Surrogate-model predictions

Q: What does estimated r2SCAN give for migration of the Br interstitial in zincblende ZnS (q=-1)?
A: The migration barrier is 0.64 eV.

Task: estimate the surrogate HSE06 result for a nearest-neighbor Lu_Al–As_N pair in wurtzite AlN.
Answer: complex binding energy (positive = bound) for neutral defects -0.18 eV

Task: estimate the estimated HSE06 result for a nearest-neighbor As_O–Al_Hf pair in monoclinic HfO2.
Answer: complex binding energy (positive = bound) for EF at midgap 0.86 eV

Task: estimate the ML-predicted HSE06 result for Cl on C's site next to Cl on C's site in 4H-SiC (P63mc) (remark: shallow levels aren't counted).
Answer: (4+/3+) CTL above the VBM 1.36 eV

Task: estimate the estimated HSE06 result for a nearest-neighbor K_i–H_i pair in zincblende Si0.5Ge0.5 (No. 216) (an ordered alloy).
Answer: complex binding energy (positive = bound) for (H_i–K_i)•• formed from H_i• + K_i• -0.12 eV

Task: estimate the ML-HSE06 result for a nearest-neighbor Mn_i–Fe_Al pair in α-Al2O3.
Answer: complex binding energy (positive = bound) for (Fe_Al–Mn_i)••• formed from Fe_Al× + Mn_i••• 0.28 eV

Task: estimate the surrogate HSE06 result for a nearest-neighbor P_Zr–Be_Zr pair in monoclinic ZrO2 (No. 14).
Answer: complex binding energy (positive = bound) for (Be_Zr–P_Zr)••• formed from Be_Zr• + P_Zr•• 0.69 eV

Task: estimate the ML-predicted HSE06 result for a nearest-neighbor Mn_Ga–As_Ga pair in zincblende GaAs (No. 216) (remark: shallow levels aren't counted).
Answer: (0/1−) CTL above the VBM 1.17 eV

Q: What does estimated HSE06 give for Be on Hf's site next to La on Hf's site in HfSiO4 (I41/amd) (remark: shallow levels aren't counted)?
A: The (1+/0) CTL above the VBM is 0.44 eV.

Task: estimate the ML-HSE06 result for a nearest-neighbor Si_Cu–Fe_Cu pair in cuprite (Cu2O) (remark: shallow levels aren't counted).
Answer: (1+/0) CTL above the VBM 1.2 eV

Task: estimate the surrogate HSE06 result for a nearest-neighbor Fe_i–Hf_Ga pair in beta-Ga2O3 (No. 12).
Answer: complex binding energy (positive = bound) for (Hf_Ga–Fe_i)• formed from Hf_Ga• + Fe_i× 0.1 eV

Task: estimate the ML-estimated HSE06 result for a nearest-neighbor Sr_i–In_Sr pair in tetragonal SrTiO3.
Answer: complex binding energy (positive = bound) for (In_Sr–Sr_i)•• formed from In_Sr× + Sr_i•• 0.3 eV

Task: estimate the ML-estimated r2SCAN result for migration of the Sc interstitial in wurtzite GaN (q=+1).
Answer: migration barrier 1.78 eV

Task: estimate the estimated HSE06 result for a nearest-neighbor Lu_Al–B_Al pair in rhombohedral LaAlO3.
Answer: complex binding energy (positive = bound) for (B_Al–Lu_Al)• formed from B_Al• + Lu_Al× 0.4 eV

Task: estimate the surrogate HSE06 result for a nearest-neighbor I_P–Cl_P pair in zincblende InP (No. 216).
Answer: complex binding energy (positive = bound) for neutral defects 0.26 eV

Task: estimate the surrogate HSE06 result for a nearest-neighbor Mn_i–Mo_Si pair in Si-I.
Answer: complex binding energy (positive = bound) for (Mo_Si–Mn_i)•• formed from Mo_Si• + Mn_i• 0.35 eV

Task: estimate the surrogate HSE06 result for a nearest-neighbor Na_i–S_C pair in cubic diamond (C).
Answer: complex binding energy (positive = bound) for (S_C–Na_i)× formed from S_C′ + Na_i• 2.54 eV

Q: What does ML-HSE06 give for Mo on Y's site next to interstitial Cl in cubic Y2O3 (Ia-3)?
A: The complex binding energy (positive = bound) for (Mo_Y–Cl_i)• formed from Mo_Y• + Cl_i× is 1.02 eV.

Q: What does ML-predicted r2SCAN give for migration of the Ti interstitial in ordered zincblende In0.5Ga0.5As (q=+4)?
A: The migration barrier is 1.54 eV.

Q: What does estimated HSE06 give for a nearest-neighbor V_La–Zn_La pair in A-La2O3 (remark: shallow levels aren't counted)?
A: The (2−/4−) CTL above the VBM is 1.82 eV.

Q: What does ML-r2SCAN give for Sn migration by the interstitial mechanism in Si2N2O (Cmc21) (orthorhombic, charge +4)?
A: The migration barrier is 1.51 eV.

Task: estimate the estimated r2SCAN result for migration of the W interstitial in bixbyite Sc2O3 (q=+3).
Answer: migration barrier 2.52 eV

Task: estimate the ML-estimated r2SCAN result for Zr migration by the vacancy mechanism in Ag (Fm-3m) (fcc, on Ag's site, paired with a vacancy of Ag).
Answer: migration barrier 0.7 eV

Q: What does ML-estimated r2SCAN give for migration of the Lu interstitial in zincblende BN (q=+1)?
A: The migration barrier is 1.97 eV.